compound, theory, valence-band offset (PbSe minus ZnFe₂O₄) [eV]
PbSe(100)/ZnFe₂O₄(100) heterointerface, ML-r2SCAN+rVV10 with HSE06 band edges, 2.0